Estimated by a model fitted to DFT

P63mc CdS(11-20) on C2/m HgCdO2(100) | ML-r2SCAN+rVV10 | work of separation W_sep: 0.56 J/m2
P6_3/mmc MoS2 (0001)/P6_3mc AlN (0001)A | ML-r2SCAN+rVV10 | work of separation W_sep: 0.71 J/m2
P63/mmc Pt2Si3(10-10) on Cmc21 SrBi2Ta2O9(100) | ML-r2SCAN+rVV10 (remark: this method failed a lab check: work of separation) | work of separation W_sep: 1.59 J/m2
Pm-3m RuAl (110)/R-3c Ti2O3 (01-12) | ML-r2SCAN+rVV10 | work of separation W_sep: 2.54 J/m2
Cmcm Pd3Te2 (010)/Pm-3m KZnF3 (110) | ML-r2SCAN+rVV10 (remark: this method failed a lab check: work of separation) | work of separation W_sep: 0.53 J/m2
R-3m PtCoO2 (0001)/Pnna GeAsSe (001) | ML-r2SCAN+rVV10 (remark: this method failed a lab check: work of separation) | work of separation W_sep: 2.69 J/m2
P6_3/mmc NbSe2 (0001)/P2_1/m TaSe3 (10-1) | ML-r2SCAN+rVV10 | work of separation W_sep: 0.26 J/m2
Cu (001) on Nb2C (0001) (anti-CdI2 structure) | ML-r2SCAN+rVV10 (remark: this method has passed no lab check, and failed one on pairs that react) | work of separation W_sep: 4.18 J/m2
CuPd(110) on N-ended TaN(11−21) (ε-TaN structure) | ML-r2SCAN+rVV10 (remark: this method has passed no lab check, and failed one on pairs that react) | work of separation W_sep: 2.8 J/m2
Fm-3m Au(111) on P-3m1 ThCu2P2(0001) | ML-r2SCAN+rVV10 (remark: this method failed a lab check: work of separation) | work of separation W_sep: 1.6 J/m2
Ta(110) on Mo2C(111) (ζ-Fe2N structure) | ML-r2SCAN+rVV10 (remark: this method has passed no lab check, and failed one on pairs that react) | work of separation W_sep: 4.46 J/m2
Fm-3m NiSi2 (111)/Fm-3m Ca (100) | ML-r2SCAN+rVV10 | work of separation W_sep: 2.3 J/m2
Al(001) on ZnAl2O4(001) (spinel structure) | ML-r2SCAN+rVV10 (remark: this method failed a lab check: a work of adhesion's change between two substrates) | work of separation W_sep: 1.26 J/m2
Fm-3m Ac(111) on P42/mnm MoO2(001) | ML-r2SCAN+rVV10 | work of separation W_sep: 2.46 J/m2
P6_3/mmc TiSe (10-10)/P4/mmm BaNb7O9 (001) | ML-r2SCAN+rVV10 | work of separation W_sep: 0.61 J/m2
P-42_1c Pd4S (100)/P3_121 AlPO4 (10-10) | ML-r2SCAN+rVV10 (remark: this method failed a lab check: work of separation) | work of separation W_sep: 0.98 J/m2
P-31m Ta2N(10-10) on I-4 ZnGa2S4(100) | ML-r2SCAN+rVV10 (remark: this method failed a lab check: work of separation) | work of separation W_sep: 2.1 J/m2
Im-3m W (110)/C2/m Ta2Te3 (20-1) | ML-r2SCAN+rVV10 | work of separation W_sep: 1.44 J/m2
C2/m CuAl (11-2)/Pn-3m Cu2O (110) | ML-r2SCAN+rVV10 (remark: this method failed a lab check: work of separation) | work of separation W_sep: 2.39 J/m2
I-4 Ni3P (110)/Pm-3m Na3OCl (100) | ML-r2SCAN+rVV10 (remark: this method failed a lab check: work of separation) | work of separation W_sep: 1.14 J/m2
P4/mmm SrNb4O6 (001)/P-3m1 SrZn2As2 (0001) | ML-r2SCAN+rVV10 (remark: this method failed a lab check: work of separation) | work of separation W_sep: 1.05 J/m2
Nb (110) on V-terminated SrVO3 (001) (cubic perovskite structure) | ML-r2SCAN+rVV10 (remark: this method has passed no lab check, and failed one on pairs that react) | work of separation W_sep: 3.48 J/m2
Pm-3m ScRh3(100) on P-6m2 GaSe(0001) | ML-r2SCAN+rVV10 (remark: this method failed a lab check: work of separation) | work of separation W_sep: 1.24 J/m2
I-42m Cu2CdSnTe4 (001)/P-4m2 HgCdTe2 (001) [zincblende (100)] | ML-r2SCAN+rVV10 | work of separation W_sep: 0.4 J/m2